# Machine-learning estimates for materials that may not exist

Zr2ZnSb [P21/m] was studied in ML-r2SCAN meta-GGA, where its predicted electronic band gap equals 0.00 eV. The Ge–Zn antisite pair in SrZnGe2 [#11] (charge: 0) was studied in ML-r2SCAN meta-GGA, where its swap energy ΔE_swap for two nearby atoms equals 0.55 eV. V4Si5As3 [#5] was studied in ML-r2SCAN meta-GGA, where its electrical resistivity at 300 K equals 59 μΩ cm. Within ML-r2SCAN+rVV10, Ca5Ag2Bi5 [#12] is found to have a predicted electronic band gap of 0.00 eV. Within ML-r2SCAN with hybrid band edges, amorphous P0.6Si0.4O1.7 on Ge (remark: a learned potential made the glass; this method failed a lab check) is found to have a conduction band discontinuity (P0.6Si0.4O1.7 relative to Ge) of 4.66 eV. The V_F defect in RaHfF6 [#166] was studied in ML-HSE06 hybrid DFT (remark: further charges may be stable), where its acceptor ionization energy (1−/0) equals 8.41 eV. Within ML-r2SCAN meta-GGA, the (010) face of HgBe3Br8 [#9] is found to have an ionization potential (IP) of 7.17 eV. amorphous Si11Se49S40 was studied in ML-r2SCAN+rVV10 (remark: a learned potential made the glass), where its energy of formation ΔEf equals -0.10 eV atom⁻¹. a film of Hf3In on amorphous Al2O3 was studied in ML-r2SCAN meta-GGA (remark: a learned potential made the glass; this method failed a lab check), where its effective work function equals 3.74 eV. Within ML-r2SCAN meta-GGA, Sn5AsP2O12F [#64] is found to have a predicted electronic band gap of 3.10 eV. the HfW2–Ge (110) interface was studied in ML-r2SCAN meta-GGA, where its areal energy density of the interface equals 0.49 J/m^2. In0.25Ga0.75As0.0625P0.9375/In0.125Al0.875P0.9375Sb0.0625 on Al0.75Ga0.25As(001) was studied in ML-HSE06 + SOC (remark: this method failed a lab check), where its Ev(In0.25Ga0.75As0.0625P0.9375) - Ev(In0.125Al0.875P0.9375Sb0.0625) equals 0.27 eV. Fm-3m Al(110) on I41/amd YPO4(100), fit 2 was studied in ML-r2SCAN+rVV10 with HSE06 band edges (remark: this method failed a lab check), where its Ec − EF at the interface equals 2.64 eV. The N_Se defect in ordered CdTe0.5Se0.5 [#115] was studied in ML-HSE06 hybrid DFT (remark: further charges may be stable), where its acceptor ionization energy (1−/0) equals 0.07 eV. a two-layer Fe2Te5 slab was studied in ML-r2SCAN+rVV10 (remark: this method failed a lab check), where its separation work equals 0.424 J/m^2. a film of crystalline MoZrN2 on amorphous Al2O3, interfacial oxygen 7 nm⁻² was studied in ML-r2SCAN meta-GGA (remark: a learned potential made the glass), where its unrelaxed work of adhesion equals 3.63 J/m^2. the Ti2Pd3–InP (100) interface was studied in ML-r2SCAN meta-GGA, where its areal energy density of the interface equals -0.01 J/m^2. Within an ML model of a dielectric-dependent hybrid + SOC, the β-Al0.5In0.25Ga1.25O3/β-AlY0.25Ga0.75O3 heterojunction on β-Al1.5Ga0.5O3(010) (remark: this method failed a lab check) is found to have an Ec(β-AlY0.25Ga0.75O3) - Ec(β-Al0.5In0.25Ga1.25O3) of 1.14 eV. MnZn8Si9RuO30 [#5] was studied in ML-r2SCAN+U, where its enthalpy of formation equals -2.43 eV atom⁻¹. Within ML-HSE06 on a learned potential's paths, Bi migration by the vacancy mechanism in PaBi5MoO12 [P-3m1] (charge: 3, path: the easiest) is found to have an activation barrier for hopping of 1.97 eV. a two-layer SnSeS slab was studied in ML-r2SCAN+rVV10 (remark: this method failed a lab check), where its separation work equals 0.250 J/m^2. Within ML-HSE06 + SOC, In0.8125Ga0.1875As0.1875P0.6875Sb0.125/InP on InP(001) (remark: this method failed a lab check) is found to have an Ev(In0.8125Ga0.1875As0.1875P0.6875Sb0.125) - Ev(InP) of 0.39 eV. The (100) surface of Cr5Se4Te4 [P-1] was studied in an ML model of the study of adsorption in HSE06+D4 (starting from r2SCAN+rVV10's structures), where its oxygen adsorption energy E_ads at the HSE06-D4 level equals 1.06 eV. Rh2Si on CdS(0001) was studied in ML-r2SCAN meta-GGA, where its areal energy density of the interface equals 1.18 J/m^2. Within ML-r2SCAN meta-GGA, ordered K0.5Na3Li0.5GeCN4 [#2] is found to have an optical dielectric constant of 3.24. Zn3Co3Se2S4 [#13] was studied in ML-r2SCAN meta-GGA, where its enthalpy of formation equals -0.61 eV atom⁻¹. Within ML-r2SCAN+rVV10 with HSE06 band edges, Cu on Si's site in Si2Se3S [Cm] (in the growth that favours it most) (remark: further charges may be stable) is found to have an E_form (EF at midgap) of 1.59 eV. TaNb2Se4S2 [#1] was studied in ML-r2SCAN+rVV10, where its bulk modulus B equals 46.1 GPa. Within ML-r2SCAN with HSE06 band edges, the ZrNi2Ga–H-terminated diamond (100) interface (remark: this method failed a lab check) is found to have an Ec − EF at the interface of 4.67 eV. Within ML-r2SCAN meta-GGA, the (0001) face of Ti7Se12 [#162] is found to have an electron work function of 4.75 eV. I on S's site in NdTi3Cu3Hg3P4S16 [P2] was studied in ML-r2SCAN with HSE06 band edges (remark: further charges may be stable; 4f levels left out), where its donor level (0/1+) above Ev equals 1.21 eV. MgPd2Al8Si [#115] was studied in ML-r2SCAN meta-GGA, where its enthalpy of formation equals -0.30 eV atom⁻¹.